Estimates for ideal, clean interfaces

Calculations on ZrGe (010) (Pnma) on PdHg (110) (P4/mmm) with ML-predicted r2SCAN+rVV10 yield a work of interfacial separation of 2.17 J/m2. With ML-predicted r2SCAN+rVV10, we obtain for Bi₂Te₃ (0001) (R3̄m) on Ag₂SiS₃ (101̄) (P2₁/c) a work of interfacial separation of 0.24 J/m2. With ML-predicted r2SCAN+rVV10, we obtain for Fm-3m Rb2S(111) on R-3m CsICl2(01-12) a work of interfacial separation of 0.21 J/m2. Calculations on Cu (111) (Fm3̄m) on SrCaGe (100) (Pnma) with ML-predicted r2SCAN+rVV10 (remark: this method failed a lab check: work of separation) yield a work of interfacial separation of 1.21 J/m2.